MgAlO(BO3) (P-43m) was studied in ML-DFT (r2SCAN), where its electronic permittivity equals 2.30.
Within ML-r²SCAN+rVV10, MgZn3S4 (P-43m) is found to have a mean electron effective mass of 0.222 electron masses.
Within ML-DFT (r2SCAN), a CaIr/amorphous Al2O3 stack, interfacial oxygen 4.5 nm⁻² (remark: a learned potential made the glass) is found to have a unrelaxed work of separation of 2.49 J/m².
Within ML-r²SCAN, quasi-harmonic to first order, Fe2MnAl (Fm-3m) is found to have a mean linear thermal expansion at 300 K by r2SCAN of 11.9 10⁻⁶/K.
Within ML-r²SCAN with HSE06 band edges, V/O-terminated diamond(100) (remark: this method failed a lab check) is found to have an electron barrier of 2.86 eV.
Within ML-r²SCAN with HSE06 band edges, AuIn2 on CdZnTe2(001) (remark: this method failed a lab check) is found to have an electron barrier of 0.63 eV.
BaAgCuSiTe4 (I-4) was studied in ML-DFT (r2SCAN), where its electronic permittivity by r2SCAN equals 9.2.
Within ML-DFT (r2SCAN), Y4Pt5Zn (C2/m) is found to have a resistivity at 300 K of 32.2 μΩ cm.
melt-quenched amorphous Ge–As–Se (46 at.% Ge, 26 at.% As and 28 at.% Se) was studied in ML-r²SCAN+rVV10 (remark: a learned potential made the glass), where its formation energy equals 0.00 eV/atom.
Mn2Au(001) deposited on HfTiO4(110) [P-1] [baddeleyite (110)] was studied in ML-r²SCAN+rVV10 with HSE06 band edges (remark: this method failed a lab check), where its electron barrier equals 0.69 eV.
Within ML-DFT (r2SCAN), Mn2TiO6 (P4_2/mnm) (absolute temperature 300 K) is found to have an isotopically pure lattice thermal conductivity of 21.5 W/(m K).
the junction between Al0.75Ga0.25Sb and ZnS, (110) orientation, at the in-plane lattice constant of GaSb was studied in ML-HSE06 + spin-orbit coupling (remark: this method failed a lab check), where its electron barrier from the first layer into the second equals -1.04 eV.